Predictions of a model fitted to DFT for possibly hypothetical materials:

Formula & Symmetry & System & Theory & Remark & Result \\
\hline
Ti$_{2}$VAl & Cmcm & - & ML-r2SCAN & - & free-carrier plasma frequency 2.01 eV \\
film of Sc$_{0.7}$Ta$_{0.3}$O$_{1.8}$ on 4H-SiC & - & - & ML-r²SCAN with hybrid band edges & a learned potential made the glass; this method failed a lab check & CBO (Sc$_{0.7}$Ta$_{0.3}$O$_{1.8}$ minus 4H-SiC) 0.48 eV \\
Rh(111) on a BP(110) substrate & - & - & ML-r²SCAN+rVV10 with HSE06 band edges & - & electron barrier height 1.48 eV \\
Sc3Rh5 & P4/mmm & - & ML-r2SCAN & - & E$_{form}$ -0.84 eV per atom \\
K(110) on LiYF4(112) (scheelite structure) & - & - & ML-r²SCAN+rVV10 with HSE06 band edges & - & electron barrier height 1.91 eV \\
junction between β-Al$_{0.5}$In$_{0.5}$GaO$_{3}$ and β-(Al$_{0.75}$In$_{0.25}$)$_{2}$O$_{3}$, ($\bar{2}$01) orientation, at the in-plane lattice constant of β-Ga$_{2}$O$_{3}$ & - & - & an ML model of a dielectric-dependent hybrid + spin-orbit coupling & this method failed a lab check & valence band offset (β-Al$_{0.5}$In$_{0.5}$GaO$_{3}$ relative to β-Al$_{1.5}$In$_{0.5}$O$_{3}$) 0.47 eV \\
LaTi$_{2}$Ru & P4/mmm & (Ti_La + La_Ti) defect complex, charge: 0 & ML-r2SCAN & - & ΔE for site exchange of a nearby atom pair 1.41 eV \\
CaPtIn2 & R3m & - & ML-r2SCAN & - & bulk elastic modulus 63 GPa \\
GeCo2Al5 & I4/mmm & (101) surface & ML-r2SCAN & - & E$_{vac}$ − E$_{F}$ 4.41 eV \\
a-Hf$_{0.66}$Nb$_{0.18}$La$_{0.16}$O$_{2.01}$ & - & - & ML-r²SCAN with HSE06's shift & a learned potential made the glass; this method failed a lab check & predicted Tauc gap 4.53 eV \\
Na & I4/mmm & dilute-limit In incorporation & ML-r2SCAN & - & impurity solution energy relative to its pure element -0.16 eV \\
Zr$_{2}$NbCu & P4/mmm & - & ML-r2SCAN & - & E$_{form}$ -0.01 eV per atom \\
B$_{14}$H$_{18}$Cl$_{4}$TiN$_{2}$ & C2/m & - & ML-HSE06 & - & predicted E$_{g}$ 2.32 eV \\
amorphous Ge39Te53Se8 & - & - & ML-r²SCAN with HSE06's shift & a learned potential made the glass; this method failed a lab check & predicted Tauc gap 0.46 eV \\
Fe$_{0.72}$La$_{0.15}$B$_{0.13}$ metallic glass & - & - & ML-r2SCAN & a learned potential made the glass & density 6.95 g/cm^3 \\
film of B$_{0.9}$Mg$_{0.1}$O$_{1.45}$ on GaN & - & - & ML-r²SCAN with hybrid band edges & a learned potential made the glass; this method failed a lab check & CBO (B$_{0.9}$Mg$_{0.1}$O$_{1.45}$ minus GaN) 4.52 eV \\
Ta$_{40}$Nb$_{32}$BiPt$_{7}$ & R3 & - & ML-r2SCAN & - & predicted E$_{g}$ 0.00 eV \\
NaLi$_{2}$In$_{2}$Ga$_{2}$Sb$_{3}$P$_{2}$ & Ibam & - & ML-r2SCAN & - & isotopically pure average lattice thermal conductivity at 300 K (r2SCAN, BTE) 1.43 W m⁻¹ K⁻¹ \\
monolayer BiOCl on Cu(110) & - & - & ML-r²SCAN+rVV10 & - & W$_{ad}$ (unrelaxed) 0.53 J/m² \\
NpS$_{2}$Br$_{2}$ & C2/m & - & ML-r²SCAN+rVV10 & - & G 9.8 GPa \\
GeNb$_{4}$Te$_{8}$ & F$\bar{4}$3m & - & ML-r2SCAN & - & α$_{V}$/3 at 300 K 10.9 ppm/K \\
a-Si$_{0.58}$Nb$_{0.39}$La$_{0.03}$O$_{2.18}$ & - & - & ML-r²SCAN+rVV10 & a learned potential made the glass & density 3.12 g/cm^3 \\
La & P6$_{3}$/mmc & dilute-limit Sn incorporation & ML-r2SCAN & - & impurity solution energy relative to its pure element -1.78 eV \\
SrPuN$_{3}$ & Pbca & - & ML-HSE06 & - & predicted E$_{g}$ 1.28 eV \\
Cr$_{2}$YAu$_{2}$ & P4/mbm & - & ML-r2SCAN & - & free-carrier plasma frequency 2.87 eV \\
PdGe/β-Ga$_{2}$O$_{3}$(001) Schottky contact & - & - & ML-r²SCAN with HSE06 band edges & this method failed a lab check & electron barrier height 1.03 eV \\
V3C2H & R-3m & (11-20) surface & ML-r2SCAN & - & O adsorption energy (r2SCAN) -2.17 eV \\
Zr$_{13}$Nb$_{3}$Cr$_{12}$N$_{4}$ & Pm$\bar{3}$m & - & ML-r2SCAN & - & predicted E$_{g}$ 0.00 eV \\
Nd2O3 & Ia-3 & - & ML-r²SCANh & without LO-TO splitting & highest optical phonon frequency at Γ 554 cm-1 \\
a-Nb$_{0.6}$Al$_{0.17}$Zn$_{0.14}$Si$_{0.09}$O$_{2.075}$ & - & - & ML-r²SCAN+rVV10 & a learned potential made the glass & density 4.15 g/cm^3 \\
Pd dissolved in Co at 500 K & - & - & ML-r2SCAN & - & segregation free energy at grain boundaries (ΔF$_{seg}$) -0.31 eV \\
BiFeS3 & P2 & - & ML-r²SCAN+rVV10 & - & electron effective mass 3.7 m₀ \\